crystal	symmetry	system	method	remark	result
GaAs (111)A [F4̄3m] with a ZnO (101̄0) [P6₃mc] overlayer, lattice match 2	-	-	ML-r²SCAN+rVV10 with HSE06 band edges	-	valence-band edge of ZnO above that of GaAs -2.20 eV
interface between TiN (001) and CaMoO₄ (001) (scheelite structure)	-	-	ML-r²SCAN+rVV10 with HSE06 band edges	-	n-type Schottky barrier 0.34 eV
Pt alloyed with Zr (T = 600 K)	-	-	ML-r²SCAN	-	grain boundary segregation free energy -0.18 eV
(101̄)-oriented Zn₂₆SnTe₂₇ surface	Cm, monoclinic	-	ML-r²SCAN+rVV10	-	ionization potential 5.10 eV
Ag₂ZnCr₂S₅	Cm, monoclinic	antisite zinc on the chromium sublattice (Zn_Cr)	ML-HSE	further charges may be stable	transition level ε(0/−1) measured from the VBM 0.17 eV
C10H8Br2N2Zn	P-1	-	ML-r²SCAN+rVV10	-	conduction-band effective mass 6.8 m_e
DyPaO4	I41/amd	-	ML-HSE	4f levels left out	predicted bandgap energy 4.52 eV
amorphous SiO₂/HfO₂ with a dipole layer of Al oxide	-	-	ML-r²SCAN	a learned potential made the glass; this method failed a lab check; the HfO2 is largely crystalline	shift in threshold voltage 0.200 V
(130)-oriented LuIr₃Sn₂ surface	Imma, orthorhombic	-	ML-r²SCAN	-	workfunction 4.41 eV
interface between Ce (111) and NiSi₂ (111) (fluorite structure)	-	-	ML-r²SCAN+rVV10	this method failed a lab check	interfacial work of separation 3.17 J/m^2
Y₅NS₄	I4/mmm, tetragonal	-	ML-r²SCAN	-	plasma frequency ω_p 4.98 eV
BiWO₄F	C2/m, monoclinic	-	ML-r²SCAN+U	-	formation energy from the elements -2.11 eV/atom